| formula | space group | functional | reflectance (λ = 550 nm) [%] |
|---|---|---|---|
| hexagonal PtBi (platinum monobismuthide) | P63/mmc | ML-DFT (r2SCAN) | 67.5 |
| monoclinic Cu6Ti2Al | C2/m | ML-DFT (r2SCAN) | 50.7 |